Surrogate-model predictions for real and hypothetical materials

Within ML-DFT-r2SCAN, BaAuGe₃ (space group P2₁/m) is found to have a highest phonon frequency ω_max of 211 1/cm. Pa₂FeAgC (space group P4/mmm) was studied in ML-DFT-r2SCAN, where its elastic modulus c66 equals 44.6 GPa. Within ML-DFT-r2SCAN, Y5HfAs6 (space group C2/m) is found to have an interband contribution to ε2 at 5 eV of 10.0. Within ML-r²SCAN+rVV10, Pm3̄m TiRu (111) deposited on Fm3̄m PbSe (100), lattice match 2 is found to have a dipole potential step across the interface of 0.05 eV. Fm3̄m Ir (110) deposited on P6/mmm YBi₂ (112̄0) was studied in ML-r²SCAN+rVV10, where its interfacial contact potential equals 1.07 eV. Within ML-r²SCAN+rVV10, Sr2ZnHfSe5 (space group Cmc21) is found to have a predicted change in band gap per unit volumetric strain of 2.78 eV. Ti₄IrBi₂ (space group I4/mcm) was studied in ML-DFT-r2SCAN, where its interband contribution to ε2 at 1.25 eV equals 30.9. Within ML-r²SCAN+rVV10, La₃P₃N (space group C2/m) is found to have an ωp,min of 0.84 eV. Within ML-r²SCAN+rVV10, CuCa(OH)₃Cl (space group P2₁/m) is found to have a K/μ of 1.83. Within ML-r²SCAN+rVV10, amorphous As33Si40S13Te14 (remark: a learned potential made the glass) is found to have an average bond length of 2.392 Å. CsAgF₃ (space group I4/mcm) was studied in ML-DFT-r2SCAN, where its phonon free energy Fph(100 K) equals 26.4 meV atom⁻¹. Ba₂Cu₃ZnSb₄ (space group P4̄m2) was studied in ML-DFT-r2SCAN, where its solar absorptance at zero transmittance equals 50.6 %.